Co(0001)–Al-terminated LiAlO2(101) interface by ML-r2SCAN+rVV10 with HSE06 band edges → electron barrier 3.22 eV
LiPd2PtB (P-62m) by ML-r2SCAN meta-GGA → phonon-limited resistivity at 300 K 9.4 μΩ cm
Sc4NiO8 (Cmmm, No. 65) by ML-r2SCAN+U → predicted band gap 1.19 eV
amorphous Ta–Hf–Si–O (17.4 at.% Ta, 6.7 at.% Hf, 6.4 at.% Si and 69.6 at.% O) by ML-r2SCAN+rVV10 (remark: a learned potential made the glass) → Young's modulus 90 GPa
Ba2GeO3 (Pnma, No. 62) by ML-r2SCAN meta-GGA → bulk modulus 58 GPa
ordered W0.9375Mo0.0625B (C2, No. 5) by ML-r2SCAN meta-GGA → formation energy -0.33 eV per atom
Pnma Sr2Si(010) on P63/mmc WSe2(0001) by ML-r2SCAN+rVV10 (remark: this method failed a lab check) → work of separation 0.60 J/m²
CdRu on amorphous HfO2 with 4.5 O/nm² between them by ML-r2SCAN meta-GGA (remark: a learned potential made the glass; this method failed a lab check) → effective work function 4.69 eV
Al4Ni2Ru (R-3m, No. 166) by ML-r2SCAN meta-GGA → phonon-limited resistivity at 300 K 6.5 μΩ cm
SnSi2O5 (P3, No. 143) by ML-r2SCAN+rVV10 → bulk modulus 43.3 GPa
RhCoFeSbAs4(0 0 1) slab (Cmc21, No. 36) by ML-r2SCAN+rVV10 → surface energy 1.13 J/m²
LaGa0.25Sc0.75O3/Ba0.5Pb0.5ZrO3 on SrZrO3(001) by an ML model of a dielectric-dependent hybrid+SOC (remark: this method failed a lab check) → electron barrier from the first layer into the second -1.51 eV